Estimates, from a fitted model

Columns: ML-estimated band-gap energy [electron volts]; ML-estimated thermal conductivity [W m⁻¹ K⁻¹]; ML-estimated bulk modulus [gigapascals]; ML-estimated volume per atom [Å³ per atom]; ML-estimated highest zone-centre phonon frequency [cm⁻¹]
KH2(PS3)3 | 2.99 1.4 12.7 22.1 1400
trigonal Cd0.92Cu0.08I2 (space group P-3m1, #164) | 2.96 0.71 17.1 36.8 160
Cu1.8Te0.08S0.92 (space group R-3m) | 1.99 1.0 81 15.71 320
LiV2H7C2O6 | 3.39 1.6 34.9 9.33 3200
GaAgTe3Cd | 1.23 0.8 40.7 31.1 210
SnS1.8Se0.2 | 1.94 2.8 32.5 23.1 340
CaSe0.05S0.95 | 4.40 10 62 23.2 260
AgAl0.95Ga0.05Te2 | 2.16 1.1 44.1 29.5 320
potassium triiodide | 1.71 0.58 7.3 44.0 170
Sr2Ti0.5V1.5Se3O15 | 2.83 1.6 51 13.95 1000
cubic CsTaTe0.3Se0.7O6 (space group Fd-3m, #227) | 3.65 1.4 77 16.22 1000
Se0.59O0.41 | 2.67 2.3 17.6 20.9 620
europium orthotantalate | 4.40 4.5 170 12.57 800
PrNd4EuAgSe9 | 1.47 0.75 64 25.5 220
RbMnSi (space group P4/nmm) | 0.87 4.0 23.8 27.3 400
GdY10Al3As2O26 | 5.37 2.3 143 13.38 860
RbH2(ClO3)3 | 7.87 1.2 15.4 14.56 1700
W0.976Ta0.024S2 | 2.03 90 58 17.77 450
NaBi(PS3)4 | 2.13 1.0 22.4 23.8 610
cubic Rb2TeBr4I2 (space group Fm-3m, #225) | 1.65 0.44 14.8 37.8 190
orthorhombic KSc2Ag3Se5 (space group Cmcm, #63) | 1.42 0.73 52 23.2 260
CuIr0.8Cr1.2S4 | 0.73 2.5 101 17.04 410
KSbTe3 | 0.82 0.77 19.4 36.3 190
Dy(InSe2)3 | 1.08 0.70 49.0 26.0 220
NiC2(ON)2 | 3.43 5.6 37.9 11.90 2400
Si0.1Na0.95Se0.9S0.05 | 2.11 0.67 22.4 25.7 460
Ba5Al4Te4Se7 (space group Imm2) | 2.49 0.74 33.9 32.0 400
Si0.8Fe0.2 | 0.44 11 144 13.75 480
Li2CdGeSe4 | 2.20 2.1 40.8 24.3 370
cubic Ca2GdNbO6 (space group Fm-3m, #225) | 4.05 2.1 142 13.36 780
CuAl0.04In0.96Te2 | 1.02 3.5 43.0 29.5 240
Bi13S16.92O0.08Br3 | 1.17 0.64 34.6 25.5 310